{"compound": "Hf₁₀MnGaB₅", "space_group": "P6̄m2, hexagonal", "method": "ML-r2SCAN", "incompressibility [GPa]": 143}
{"compound": "a-P₀.₄Ge₀.₃₈Se₀.₂₂", "method": "ML-r2SCAN+rVV10", "remark": "a learned potential made the glass", "mass density (ρ) [g/cm3]": 4.12}
{"compound": "CaGaSn", "space_group": "P3m1, trigonal", "method": "ML-r2SCAN", "estimated bandgap energy [eV]": 0.00}
{"compound": "Al host with Cl solute at T = 650 K", "method": "ML-r2SCAN", "Gibbs free energy of grain boundary segregation [eV]": -1.41}
{"compound": "CeCoAl₄Si₂", "space_group": "P4/mmm, tetragonal", "method": "ML-r2SCAN", "estimated bandgap energy [eV]": 0.00}
{"compound": "(110)-oriented TiHfO₄ surface", "space_group": "P4̄2₁m, tetragonal", "method": "ML-r2SCAN", "ionization potential [eV]": 7.75}
{"compound": "(101̄0)-oriented BaCdGa₄O₈ surface", "space_group": "P3̄1m, trigonal", "method": "ML-r2SCAN+D4", "specific surface energy [J m⁻²]": 1.35}
{"compound": "Fe₃RhS", "space_group": "P3m1, trigonal", "method": "ML-r2SCAN", "estimated bandgap energy [eV]": 0.00}
{"compound": "(011̄5)-oriented LiGaO₂ surface", "space_group": "R3̄m, rhombohedral", "method": "ML-r2SCAN", "ionization potential [eV]": 6.15}
{"compound": "CsScHSe2O7", "space_group": "P21/m", "method": "ML-HSE06", "ion-clamped dielectric constant": 2.93}
{"compound": "Mo₀.₄₆B₀.₂₉W₀.₂₅ metallic glass", "method": "ML-r2SCAN", "remark": "a learned potential made the glass", "mass density (ρ) [g/cm3]": 11.84}
{"compound": "MoP(101̄1)/CaF₂(111), fit 2", "method": "ML-r2SCAN+rVV10 with HSE06 band edges", "remark": "this method failed a lab check", "Schottky barrier to the conduction band [eV]": 3.30}
{"compound": "amorphous As25Sb14Si5Te45Se11", "method": "ML-HSE06", "remark": "a learned potential made the glass", "estimated bandgap without tail states [eV]": 1.48}
{"compound": "Sr₃Mg₂Al₄", "space_group": "C2/m, monoclinic", "method": "ML-r2SCAN", "Drude plasma energy ħΩ_p [eV]": 2.88}
{"compound": "TaSi₂(101̄0)/RuGe(100)", "method": "ML-r2SCAN+rVV10 with HSE06 band edges", "remark": "this method failed a lab check", "Schottky barrier to the conduction band [eV]": 0.31}
{"compound": "UCo₂B₂C", "space_group": "I4/mmm, tetragonal", "method": "ML-r2SCAN", "estimated bandgap energy [eV]": 0.00}